Estimated by a model fitted to DFT

surrogate HSE06 run on monoclinic ZrO2, S_O substitution next to the zirconium vacancy finished: binding energy evaluated at the conduction band's bottom = 1.62 eV
ML-estimated HSE06 run on HfO2 [Pca21], interstitial Mn and substitutional Cd on the Hf site side by side finished: binding energy at E_F = mid-gap = 1.21 eV
estimated HSE06 run on cubic In2O3, nearest-neighbour configuration of a vacancy left by a missing In atom and C at a site normally held by O finished: E_B (neutral) = 6.47 eV
ML-HSE06 run on alpha-Al2O3 [R-3c], extra F atom between lattice sites and an interstitial O atom side by side finished: binding energy of the neutral pair = 0.76 eV
surrogate HSE06 run on diamond cubic Si [Fd-3m], defect pair of vanadium in an interstitial position and a substitutional Se dopant finished: binding energy (positive if they attract) (between neutral defects) = 1.23 eV
ML-predicted HSE06 run on wurtzite GaN, Cr_i interstitial beside C replacing a N atom finished: defect-pair binding energy for C_N(0) + Cr_i(+2) → C_N–Cr_i(+2) = 2.03 eV
ML-estimated HSE06 run on 4H-SiC [P63mc], extra, interstitial manganese atom next to an oxygen atom at an interstitial site finished: binding energy (positive if they attract) (Mn_i(+2) + O_i(+1) → Mn_i–O_i(+3)) = 1.11 eV
ML-predicted HSE06 run on α-quartz SiO2, Se_O-Na_i complex finished: binding energy of the neutral pair = 0.51 eV